According to ML-r2SCAN, from the Fermi surface, DyTaCu2Pb (R-3m, no. 166) has a mean plasma energy ħω_p of 2.99 eV. According to ML-r2SCAN, Zr8MnCo7Ru16C8 (P-6m2) has a plasma frequency ω_p of 2.13 eV. At the ML-r2SCAN, from the Fermi surface level, ScCrSi2 (Pbam, no. 55) shows a mean plasma energy ħω_p of 1.68 eV. According to ML-r2SCAN+rVV10, MnS2 (P-3m1) has a plasma frequency ω_p of 1.33 eV. At the ML-r2SCAN level, Mg10Ta3V2B20 (R-3m) shows a plasma frequency ω_p of 3.33 eV. According to ML-r2SCAN, Ba3Pt2Zn (Pnma, no. 62) has a plasma frequency ω_p of 1.70 eV. According to ML-r2SCAN, Pr6TmPd3S12 (I-42m, no. 121) has a r2SCAN plasma frequency of 1.51 eV. At the ML-r2SCAN level, Sr2MgPt3Ge4 (P-4m2, no. 115) shows a plasma frequency ω_p of 4.77 eV. According to ML-r2SCAN, CoPtFe2 (P2_1/m, no. 11) has a plasma frequency ω_p of 5.70 eV. According to ML-r2SCAN, Ca3Cu7Ga2 (R-3m, no. 166) has a plasma frequency ω_p of 4.52 eV. At the ML-r2SCAN level, SnRuZn (Cmcm, no. 63) shows a plasma frequency ω_p of 3.56 eV. According to ML-r2SCAN, Zr4CuAs (P4/mcc, no. 124) has a plasma frequency ω_p of 2.99 eV. At the ML-r2SCAN level, ScTaAl (P-62m, no. 189) shows a plasma frequency ω_p of 2.84 eV. At the ML-r2SCAN level, SrCaAu4In2 (R-3m, no. 166) shows a plasma frequency ω_p of 5.72 eV. At the ML-r2SCAN level, Y2Ag4Zn5 (Fmmm) shows a plasma frequency ω_p of 4.07 eV. At the ML-r2SCAN level, Hf2ZrAuCu2Al3 (Amm2, no. 38) shows a plasma frequency ω_p of 2.42 eV. At the ML-r2SCAN+rVV10 level, Bi16Pd4Pt7 (P4mm) shows a plasma frequency ω_p of 3.75 eV. At the ML-r2SCAN level, Na3PtIn (P-6m2, no. 187) shows a plasma frequency ω_p of 4.88 eV. At the ML-r2SCAN level, Co2Sn5Ir2 (Pc) shows a plasma frequency ω_p of 2.85 eV. According to ML-r2SCAN, VNiCu (P4/nmm, no. 129) has a plasma frequency ω_p of 4.16 eV. According to ML-PBEsol, from the Fermi surface, W2ReB2 (P4/mbm, no. 127) has a mean plasma energy ħω_p of 5.28 eV. According to ML-r2SCAN, SrPd4Zn6 (P-6m2, no. 187) has a plasma frequency ω_p of 5.20 eV. At the ML-r2SCAN level, Al6TaZn5 (Cmmm) shows a plasma frequency ω_p of 4.76 eV. At the ML-r2SCAN level, NaBa2Nb4O12 (P4/mmm, no. 123) shows a plasma frequency ω_p of 2.96 eV. At the ML-r2SCAN level, Hf2Mn2CoTcGe2 (P-4m2, no. 115) shows a plasma frequency ω_p of 2.08 eV. According to ML-r2SCAN, SrMg2Si (P4/nmm, no. 129) has a plasma frequency ω_p of 3.00 eV. At the ML-r2SCAN level, ScNiZn2Ga (Imm2, no. 44) shows a plasma frequency ω_p of 5.72 eV. At the ML-r2SCAN level, Gd4CuAgBi2S6 (Amm2) shows a plasma frequency ω_p of 3.14 eV. According to ML-r2SCAN, Li4MgSi2 (P3m1, no. 156) has a plasma frequency ω_p of 3.34 eV. At the ML-r2SCAN level, BaSr3Ca4Pd16 (F-43m, no. 216) shows a plasma frequency ω_p of 2.77 eV. According to ML-r2SCAN, La2AlGe3 (Pmm2, no. 25) has a plasma frequency ω_p of 4.08 eV. At the ML-r2SCAN+rVV10 level, K5Ba3NaSi2Ag18Pt2 (P3m1, no. 156) shows a plasma frequency ω_p of 2.58 eV.